ML-r2SCAN+rVV10 shifted to the HSE06 gap predicts that C13H17NO3 (P-1) has a direct absorption onset at α = 1 μm⁻¹ of 4.19 eV. ML-DFT-PBEsol predicts that magnesium hafnium technetium oxide (Mg16Hf7TcO32) (C2/m) has a predicted min. direct gap of 1.61 eV.